ML estimates for materials that may not exist.

ML-r2SCAN+U run on zinc iron oxide (Zn3FeO4) (space group Cm, No. 8), Fe–Zn antisite pair, charge: 0 finished: energy cost of swapping two nearby atoms = -0.07 eV